Surrogate-model predictions

With ML-r2SCAN+rVV10, we obtain for Pd3S (110) (Cmcm) on a Mo (110) (Im-3m) substrate a work of separation of 3.93 J/m2.
Calculations on Ba2CaWO6 (110) (I4/m) on a SmSF (001) (P4/nmm) substrate with ML-r2SCAN+rVV10 yield a work of separation of 0.88 J/m2.
Calculations on Li (110) (Im-3m) on a CuGaSe2 (110) (I-42d) substrate with ML-r2SCAN+rVV10 (remark: this method failed a lab check: work of separation) yield a work of separation of 1.55 J/m2.
With ML-r2SCAN+rVV10, we obtain for AuI (001) (P42/ncm) on a TmOI (001) (P4/nmm) substrate a work of separation of 0.19 J/m2.
With ML-r2SCAN+rVV10, we obtain for NdB6 (111) (Pm-3m) on a PrB6 (111) (Pm-3m) substrate a work of separation of 2.88 J/m2.
Calculations on Zn2PN3 (100) (Cmc21) on a ZrSe3 (001) (P21/m) substrate with ML-r2SCAN+rVV10 yield a work of separation of 0.45 J/m2.
Calculations on Ag (001) bonded to VSi2 (11−21) (C40 type) with ML-r2SCAN+rVV10 (remark: this method has passed no lab check, and failed one on pairs that react) yield a work of separation of 2.09 J/m2.
With ML-r2SCAN+rVV10, we obtain for NaNO3 (10-11) (R-3c) on a Ta2O5 (100) (C2/c) substrate a work of separation of 0.58 J/m2.